Machine-learning estimates, not calculations

At the ML-HSE06 level, As on O's site next to Nb on Hf's site in polar orthorhombic HfO2 shows a complex binding energy, As_O(+1) + Nb_Hf(+1) → As_O–Nb_Hf(+2) of 0.53 eV.